Neural-network predictions (not first-principles results)

Formula & Symmetry & Functional & Elastic modulus (E) [GPa] \\
\hline
orthorhombic Ta$_{6}$PtTe & No. 63 & ML-GGA-PBEsol & 118 \\
trigonal GdNbPO & No. 158 & ML-r²SCAN & 171 \\